Predictions of a model fitted to DFT for known or invented materials

H-terminated diamond(001) with a HfGa2 overlayer
functional: ML-r²SCAN with HSE06 band edges
remark: this method failed a lab check
Schottky barrier height for electrons: 4.9 eV

Nd5Ni14Bi3Sb10 [I4/mcm]
functional: ML-r²SCAN
remark: 4f levels left out
predicted bandgap energy: 0.0 eV

cubic RuSi(100) on top of hexagonal MoTe2(0001)
functional: ML-r²SCAN+rVV10 with HSE06 band edges
valence-band edge of RuSi above that of MoTe2: 0.5 eV

In0.8125Al0.1875As0.375P0.625/AlAs1−xSbx (x = 0.375) on a (001) InP substrate
functional: ML-HSE06 with spin–orbit coupling
remark: this method failed a lab check
valence-band edge of In0.8125Al0.1875As0.375P0.625 above that of AlAs0.625Sb0.375: -0.3 eV

cubic radium telluride (RaTe) [Pm-3m]
functional: ML-HSE
electronic part of the relative permittivity (εel): 6.5

1L Bi2Se3 on a RhTe2 electrode
functional: ML-r²SCAN+rVV10
energy per unit area to separate the interface into unrelaxed slabs: 0.3 J/m²

tetragonal Sc5RhGa4 [P4/mmm]
functional: ML-r²SCAN
room-temperature resistivity: 32 μΩ·cm

tetragonal calcium tungstate (CaWO4) [I4_1/a], interstitial O (O_i)
functional: ML-HSE
remark: further charges may be stable
acceptor level (0/-) above Ev: 3.1 eV

MgZnGe3 [I4mm]
functional: ML-r²SCAN
plasma frequency ωp: 6.4 eV

Sc3Si5 on 3C-SiC(001)
functional: ML-r²SCAN with HSE06 band edges
remark: this method failed a lab check
Schottky barrier height for electrons: 0.1 eV

Dy3TaO7 [C2221]
functional: ML-r²SCAN
static dielectric constant ε0: 23

orthorhombic K3RbCr2S4 [Immm]
functional: ML-r²SCAN+rVV10
bulk modulus: 31 GPa

tetragonal Cu2BeSiS4 [I-42m], Cu-on-Be antisite defect (Cu_Be)
functional: ML-r²SCAN with HSE06 band edges
remark: further charges may be stable
acceptor level (0/-) above Ev: 0.5 eV

MgFe2In [Fm-3m], (110) surface
functional: ML-r²SCAN
electron work function: 4.0 eV

amorphous Si77Nb23 oxide
functional: ML-r²SCAN
remark: a learned potential made the glass
ε(0): 5.6

orthorhombic Si2(CN2)N2 [Aea2], Al dopant on a Si site (Al_Si)
functional: ML-r²SCAN with HSE06 band edges
remark: further charges may be stable
acceptor level (0/-) above Ev: 1.3 eV

PbHfxSn1−xO3 (x = 0.25)/NaSbO3 on a (001) CaSnO3 substrate
functional: an ML model of a dielectric-dependent hybrid with spin–orbit coupling
remark: this method failed a lab check
conduction-band edge of NaSbO3 above that of PbHf0.25Sn0.75O3: -1.6 eV

rhombohedral Rb3Sc3HfS8 [R-3m]
functional: ML-HSE
predicted bandgap energy: 2.6 eV

monoclinic Mg8Ag2Au [C2/m], neutral Mg vacancy (V_Mg), Mg-rich conditions
functional: ML-r²SCAN
defect formation energy: 0.8 eV

Ba0.5Pb0.5Zr0.25Hf0.75O3/SrTixGe1−xO3 (x = 0.75) on a (001) KTaO3 substrate
functional: an ML model of a dielectric-dependent hybrid with spin–orbit coupling
remark: this method failed a lab check
conduction-band edge of SrTi0.75Ge0.25O3 above that of Ba0.5Pb0.5Zr0.25Hf0.75O3: -0.7 eV

tetragonal Sc2WO6 [P4_2/mnm], Co dopant on a Sc site (Co_Sc), at the chemical potential limit most favorable to the defect
functional: ML-r²SCAN with HSE06 band edges
remark: further charges may be stable
defect formation enthalpy with the Fermi energy at midgap: 0.6 eV

trigonal Co3Te4I2 [P-3m1]
functional: ML-r²SCAN
predicted bandgap energy: 0.0 eV

monolayer MoSSe (S side down) on NiTe2
functional: ML-r²SCAN+rVV10
energy per unit area to separate the interface into unrelaxed slabs: 0.3 J/m²

rhombohedral La3Zn2Nb3O14 [R-3m]
functional: ML-r²SCAN
CBM effective mass: 1.5 m0